Estimates, from a fitted model

Columns: ML-estimated enthalpy of formation [eV per atom]; ML-estimated Debye temperature [K]; ML-estimated melting point [K]; ML-estimated volume per atom [Å³]; ML-estimated hardness [HV]
ScCo<sub>2</sub>Sb is -0.56 378 1698 14.9 814
Rb<sub>2</sub>ZrI<sub>6</sub> is -1.41 111 939 43 67
HfTiSe<sub>4</sub> is -1.33 208 1457 23 160
Gd3Al2 is -0.43 239 1426 26 296
Cu<sub>6</sub>PdFe<sub>3</sub>Sn<sub>3</sub>O<sub>13</sub> is -1.24 346 1322 12.6 447
Nb2Ge3 is -0.40 443 1771 16.5 826
LiB(GeO3)2 is -2.24 538 1367 10.7 897
SmBaO4 is -2.71 335 1762 15.7 452
Sm<sub>3</sub>YO<sub>6</sub> is -3.82 393 2541 15.6 770
sodium erbium tetrafluoride (P-6, hexagonal) is -4.00 369 1154 12.3 202
thulium bromide is -2.16 139 1174 34 68
RbP<sub>3</sub> is -0.33 187 789 29 227
Sr<sub>3</sub>Ca<sub>3</sub>GdH<sub>15</sub> is -0.64 414 1204 13.1 312
ErCu2Br7 is -1.14 133 678 28 115
Sc(ClO<sub>3</sub>)<sub>3</sub> is -0.69 289 532 14.6 205
Bi<sub>1.67</sub>Al<sub>0.25</sub>Ru<sub>2</sub>O<sub>6.88</sub> is -1.34 372 1398 12.2 893
Ca<sub>3</sub>BiO<sub>3</sub> is -2.61 319 1660 18.7 452
Rb<sub>2</sub>BeCl<sub>4</sub> is -2.12 181 761 29 58
LaCo<sub>2</sub> is -0.10 212 1274 16.9 366
Ta<sub>3</sub>Si<sub>2</sub> is -0.57 408 2837 15.6 1596
PrAuO<sub>3</sub> is -2.02 318 1705 14.5 630
LaO<sub>6</sub> is -1.20 269 730 14.9 269
PdCoF<sub>5</sub> is -1.81 307 889 12.8 399
tantalum monosulfide is -0.92 357 2243 15.6 607
EuNaGaH<sub>6</sub> is -0.30 312 670 12.3 278
TlSn<sub>2</sub>BF<sub>8</sub> is -2.49 156 534 17.1 149
Rh2Se3 (R-3c) is -0.45 307 1359 17.9 528
NaMoC<sub>2</sub> is 0.09 415 1536 14.0 736
GdCo (Pm-3m, cubic) is -0.17 238 1316 19.9 248
Pb<sub>2</sub>Co is 0.16 179 802 21 214
Na14Pt2O9 is -1.42 383 1194 14.0 314
Sn3As (Cmcm) is -0.09 187 562 26 154